Values estimated by a neural network for materials that may not exist.

Task: estimate the ML-r²SCAN+rVV10 result for a-Ca0.4Si0.38Hf0.22Ox (remark: a learned potential made the glass).
Answer: formation energy -3.3 eV/atom

Task: estimate the ML-r2SCAN result for Dy4CuAl3 in No. 123.
Answer: plasma frequency 3.2 eV

Q: What does ML-r²SCAN, quasi-harmonic to first order give for Ti7Zn6Ga3Fe3 in P-43m?
A: The mean linear thermal expansion at 300 K by r2SCAN is 11 10⁻⁶/K.

Q: What does ML-r2SCAN give for a largely disordered AgTi gate electrode on amorphous Al2O3 (remark: a learned potential made the glass)?
A: The unrelaxed work of separation is 2.5 J/m².

Q: What does ML-r2SCAN give for LaZn16Ag8Rh in No. 139?
A: The shear modulus is 33 GPa.

Task: estimate the ML-r²SCAN+rVV10 result for Fd-3m C(111) on P42/mnm SnO2(101), fit 2 (remark: this method failed a lab check).
Answer: work of separation 4.1 J/m²

Q: What does ML-r²SCAN+rVV10 with HSE06 band edges give for the point defect Sn_i in SnGe2As12Se24 in No. 160 (remark: further charges may be stable)?
A: The transition level above valence band (+1/0) is 0.7 eV.

Task: estimate the ML-HSE06 result for amorphous As16Se84 (remark: a learned potential made the glass).
Answer: predicted gap without tail states 2.2 eV

Task: estimate the ML-r²SCAN+rVV10 with HSE06 band edges result for Pm-3m NdZn(110) on P-3m1 MgI2(0001) (remark: this method failed a lab check; 4f levels left out).
Answer: electron barrier 0.3 eV

Task: estimate the ML-r2SCAN result for CaSc2Te3 in No. 164.
Answer: resistivity at 300 K 72 μΩ cm

Q: What does ML-r²SCAN+rVV10 with HSE06 band edges give for the point defect Al_Sn in SnSe (tin(II) selenide) in No. 62 (remark: further charges may be stable)?
A: The transition level above valence band (+1/0) is 0.6 eV.

Q: What does ML-r2SCAN give for a-AlGaYOx (Al:Ga:Y = 86:11:3) (remark: a learned potential made the glass)?
A: The static dielectric constant is 9.

Q: What does ML-r²SCAN with HSE06 band edges give for Rh2P on AlN(0001) (remark: this method failed a lab check)?
A: The electron barrier is 2.2 eV.

Task: estimate the ML-r2SCAN result for a (001) slab of CsLiRh5Au5In20 in No. 8.
Answer: adsorption energy of N by r2SCAN 1.0 eV

Q: What does ML-r²SCAN+rVV10 give for amorphous Ge58S42 (remark: a learned potential made the glass)?
A: The formation energy is -0.1 eV/atom.

Q: What does ML-r²SCAN with HSE06 band edges give for PtSn on Si(110), with segregated H (remark: this method failed a lab check)?
A: The electron barrier is 0.7 eV.

Task: estimate the ML-r²SCAN+rVV10 result for the neutral point defect V_Ga in ordered Ga0.5In0.5Sb in No. 115 (Ga-rich).
Answer: defect formation energy 2.0 eV

Task: estimate the ML-r²SCAN+rVV10 result for the cesium–titanium anti-site defect pair in Cs2MgTiTe4 in No. 15 (charge: 0).
Answer: energy to exchange two nearby atoms 2.8 eV

Q: What does ML-r2SCAN give for a (103) slab of SrLa2Sn2S2 in No. 119?
A: The surface energy is 0.6 J/m².

Q: What does ML-r²SCAN, quasi-harmonic to first order give for Y5Bi3 in No. 62?
A: The mean linear thermal expansion at 300 K by r2SCAN is 13 10⁻⁶/K.

Q: What does ML-r²SCAN with HSE06 band edges give for F on O's site in La3MoO6 in C2 (remark: further charges may be stable)?
A: The transition level above valence band (+1/0) is 2.2 eV.

Q: What does ML-r2SCAN give for Al3LaN4 in No. 8 (remark: without LO-TO splitting)?
A: The top optical phonon is 770 cm⁻¹.

Task: estimate the ML-r²SCAN+rVV10 with HSE06 band edges result for a rhombohedral Y2C(10-14)/trigonal Rb2PtC2(11-20) stack (remark: this method failed a lab check).
Answer: electron barrier 0.2 eV

Task: estimate the ML-r2SCAN result for a neutral Ga vacancy in LaGa3SiC4 in I4/m (Ga-rich).
Answer: defect formation energy 2.9 eV